Machine-learning estimates, not calculations

Formula, Theory, Work of separation [J/m^2]
R-3m KHoS2(10-14) on Pna21 ZnGeN2(010), ML-r2SCAN+rVV10, 0.9